Q: What does ML-r2SCAN+rVV10 give for Ba9Ta2O(CN2)N8 (space group P-1)?
A: The G is 26 GPa.

Q: What does ML-r2SCAN give for In$_5$Ga$_3$Au$_2$N$_{30}$ (space group Pm)?
A: The G is 14 GPa.

Task: estimate the ML-r2SCAN result for K7ScTi15H7O20 (space group P3m1).
Answer: G 66 GPa

Task: estimate the ML-r2SCAN result for Hf$_2$Li$_{17}$ (space group R$\bar{3}$m).
Answer: G 9 GPa

Task: estimate the ML-PBEsol result for V$_3$Sb$_4$ (space group Cmme).
Answer: G 61 GPa

Q: What does ML-r2SCAN give for ZrNiPb (space group P$\bar{6}$2m)?
A: The G is 55 GPa.

Q: What does ML-r2SCAN give for Mg$_7$Hg$_2$ (space group P$\bar{3}$m1)?
A: The G is 17 GPa.

Task: estimate the ML-r2SCAN+U+rVV10 result for Na$_7$W$_9$O$_{18}$ (space group P$\bar{1}$).
Answer: G 61 GPa